# Neural-network predictions for known or invented materials

With ML-r2SCAN+rVV10 with HSE06 band edges, we obtain for 1L-ZrS3/lead(100) (remark: this method failed a lab check) an electron barrier height of 0.1 eV. Calculations on Ra3MoO6 (radium molybdenum oxide) (Fm-3m) with ML-DD-r2SCANH with spin-orbit coupling yield a predicted energy band gap of 3.9 eV. With ML-HSE06, we obtain for a Sr-on-K substitution (Sr_K) in KCu2NbSe4 (potassium copper niobium selenide) (Ama2) (remark: further charges may be stable) a (0/+) level relative to the valence band maximum of 1.8 eV. Calculations on tetragonal Ta5Ge3(101) on hexagonal PtSn(10-10) with ML-r2SCAN+rVV10 (remark: this method failed a lab check) yield a work of separation W_sep of 2.7 J/m^2.